ML-r2SCAN+rVV10 predicts that rhombohedral Pb$_{3}$Se$_{10}$Te$_{10}$S$_{3}$ (R3) (temperature: 300) has an isotopically pure average lattice thermal conductivity at 300 K (r2SCAN, BTE) of 0.38 W/m·K. ML-DFT-r2SCAN gives rhombohedral Ba$_{3}$ZnO$_{4}$ (R$\bar{3}$m) (temp. 300 K) a κ$_{L}$ (isotopically pure) of 1.86 W/m·K. ML-DFT-r2SCAN predicts that rhombohedral KInO$_{2}$ (R$\bar{3}$m) (temp. 300 K) has a κ$_{L}$ (isotopically pure) of 9.7 W/m·K. ML-DFT-r2SCAN gives BaMn3Be7In14S32 (Pnma) an isotopically pure average lattice thermal conductivity at 300 K (r2SCAN, BTE) of 1.93 W/m·K. ML-DFT-r2SCAN gives monoclinic LiCuAl$_{2}$S$_{4}$ (P2$_{1}$) (temp. 300 K) a κ$_{L}$ (isotopically pure) of 5.7 W/m·K. ML-DFT-r2SCAN gives monoclinic C$_{10}$H$_{12}$F$_{6}$O$_{6}$ (P2$_{1}$/c) an isotopically pure average lattice thermal conductivity at 300 K (r2SCAN, BTE) of 1.20 W/m·K. ML-r2SCAN+rVV10 gives rhombohedral BaSr$_{3}$Zn$_{4}$Sn$_{19}$ (R3) an isotopically pure average lattice thermal conductivity at 300 K (r2SCAN, BTE) of 0.33 W/m·K. ML-r2SCAN+rVV10 predicts that orthorhombic Ra$_{4}$Si$_{2}$Sb$_{7}$P (C222$_{1}$) (temp. 300 K) has a κ$_{L}$ (isotopically pure) of 0.64 W/m·K. ML-r2SCAN+rVV10 predicts that HgCd2SeS2 (Cmc21) has an isotopically pure average lattice thermal conductivity at 300 K (r2SCAN, BTE) of 0.91 W/m·K. ML-DFT-r2SCAN predicts that BiAl3Se5 (#1) (temperature: 300 K) has a κ$_{L}$ (isotopically pure) of 1.74 W/m·K. ML-DFT-r2SCAN predicts that triclinic Rb$_{3}$Sr$_{4}$BiN$_{2}$O$_{5}$ (P$\bar{1}$) has an isotopically pure average lattice thermal conductivity at 300 K (r2SCAN, BTE) of 1.30 W/m·K. ML-r2SCAN+rVV10 gives orthorhombic Ba$_{2}$InTiTe$_{5}$ (Cmc2$_{1}$) (temp. 300 K) a κ$_{L}$ (isotopically pure) of 1.12 W/m·K. ML-DFT-r2SCAN predicts that hexagonal Ba$_{3}$InN$_{3}$ (P6$_{3}$/m) (temp. 300 K) has a κ$_{L}$ (isotopically pure) of 2.06 W/m·K. ML-DFT-r2SCAN gives monoclinic SrMgLaBiO$_{6}$ (Pc) (temp. 300 K) a κ$_{L}$ (isotopically pure) of 3.13 W/m·K. ML-r2SCAN+rVV10 gives tetragonal CsKCdSnTe$_{4}$ (P$\bar{4}$2c) an isotopically pure average lattice thermal conductivity at 300 K (r2SCAN, BTE) of 0.82 W/m·K. ML-DFT-r2SCAN predicts that monoclinic C$_{5}$H$_{5}$BBrNO$_{2}$ (P2$_{1}$/c) (temp. 300 K) has a κ$_{L}$ (isotopically pure) of 1.38 W/m·K. ML-DFT-r2SCAN predicts that trigonal K$_{3}$InV$_{2}$O$_{8}$ (P$\bar{3}$m1) (temperature: 300) has an isotopically pure average lattice thermal conductivity at 300 K (r2SCAN, BTE) of 1.18 W/m·K. ML-r2SCAN+rVV10 predicts that orthorhombic Cs$_{8}$SnGe$_{3}$As$_{8}$ (Imma) (temperature: 300) has an isotopically pure average lattice thermal conductivity at 300 K (r2SCAN, BTE) of 0.305 W/m·K. ML-DFT-r2SCAN gives LuNb3O6 (P-62m) (at 300 K) a κ$_{L}$ (isotopically pure) of 30.2 W/m·K. ML-DFT-r2SCAN predicts that rhombohedral LiMgScTeO$_{6}$ (R3) (temp. 300 K) has a κ$_{L}$ (isotopically pure) of 7.5 W/m·K. ML-DFT-r2SCAN predicts that cubic Y$_{4}$C$_{3}$ (I$\bar{4}$3d) (temp. 300 K) has a κ$_{L}$ (isotopically pure) of 3.9 W/m·K. ML-r2SCAN+rVV10 predicts that orthorhombic ZnC$_{4}$O$_{7}$ (Pmn2$_{1}$) has an isotopically pure average lattice thermal conductivity at 300 K (r2SCAN, BTE) of 3.09 W/m·K. ML-DFT-r2SCAN predicts that trigonal CdZn$_{4}$Se$_{5}$ (P3m1) (temp. 300 K) has a κ$_{L}$ (isotopically pure) of 6.8 W/m·K. ML-r2SCAN+U gives CaLa2CrO6 (P-1) (at 300 K) a κ$_{L}$ (isotopically pure) of 2.69 W/m·K.